To the reader: each result here is what a machine-learned model estimates the named functional would give, not a calculation or measurement. Some random noise has been added.

The ML-predicted HSE06 value of the neutral-pair binding energy (positive when the pair is more stable than its separate neutral parts) for a single Re atom replacing Si and a single Au interstitial in adjacent positions in the SiGe (F-43m) lattice is about 0.79 eV.
The ML-predicted HSE06 defect binding energy (pair and separate parts all uncharged, positive means bound) for one Ta atom in place of a host Hf atom in the first coordination shell of the Au_i defect in HfO2 (Pca21) is 3.01 eV.
For an interface between amorphous TaYO4 and Si(001) containing one Ni atom in an interstitial position (remark: an idealized interface; a learned potential made the glass), the bulk-to-interface transfer energy (dopant energy at the best interface site minus that in the semiconductor) expected from ML-predicted r2SCAN is about 0.0 eV.
The value we adopt for the ML-predicted r2SCAN energy of segregation (dopant at the optimal interface site minus dopant in the semiconductor) of P at a site normally held by Si in the interfacial region of amorphous SiO2/SiGe3(001) (remark: an idealized interface; a learned potential made the glass) is about -0.6 eV.
